Surrogate-model predictions

[estimated HSE06] 3C-SiC (space group F-43m), B_Si-Mg_Si complex: neutral-state association energy = 0.83 eV